Machine-learned estimates follow: all values approximate what the named method would give, and none is a calculation or measurement. Some random noise has been added.

What does surrogate HSE06 give for the pair binding energy of Si with Li occupying one Si site sitting right next to Se on a host lattice site (remark: all defects neutral)? 3.2 eV.
Estimated neutral complex binding energy for SiGe containing one Ca atom in place of a host Ge atom and Zr substituting for Si as nearest neighbours (surrogate HSE06): 2.0 eV.
Here the segregation energy per dopant atom for Be on the Ge sublattice at the interface of NbIr3 on Ge(001) (remark: an idealized interface) is given by surrogate r2SCAN as about -1.15 eV.
Surrogate r2SCAN+rVV10 predicts the work of adhesion (energy per area to part the interface into relaxed surfaces, leaving the impurity where the energy is lower) for Pt(001)/α-cristobalite-type SiO2(101) with C at a dose of 4.9e14 cm^-2 between film and substrate (remark: this method failed a lab check: a work of adhesion's change between two substrates) to be 0.4 J/m2.
For a system consisting of the W interstitial at the interface of Si(111) with an overlayer of WP2 (remark: an idealized interface), the surrogate r2SCAN dopant segregation energy (best interface site relative to the semiconductor interior, negative if the interface is preferred) is -3.1 eV.
Using surrogate r2SCAN, we find that the interface segregation energy for substitutional C at the buried interface of amorphous Nb2O5-covered Si(001) (remark: an idealized interface; a learned potential made the glass) is -1.34 eV.
For reference, the surrogate HSE06 sequential binding energy (energy with which the preformed neutral cluster holds one further neutral interstitial) for Ge (Fd-3m) containing interstitial H attached to the AlV complex is about 1.9 eV.
Applied to the Pd(111)/SrSnO3(001) (orthorhombic perovskite structure) boundary decorated with 2.2 N atoms per square nanometre (remark: not checked against measurements), surrogate r2SCAN gives the work of separation after relaxation as 1.1 J/m².
The pair binding energy (neutral charge states, negative if unbound) that surrogate HSE06 assigns to silicon containing interstitial Nb and the Sn_Si substitutional defect as nearest neighbours is 0.1 eV.
Surrogate HSE06 predicts the neutral-pair binding energy for substitutional Mg on the Ti site directly beside As at a site normally held by O in TiO2 (I41/amd) to be 2.2 eV.
Turning to Ir(001) deposited over 6.2e14 atoms/cm² of B on TiO2(100) (rutile structure) (remark: this method failed a lab check: a work of adhesion's change between two substrates), the surrogate r2SCAN+rVV10 relaxed work of separation (cost per unit area of detaching the film, with the impurity on the more favourable face) amounts to about 1.36 J/m2.
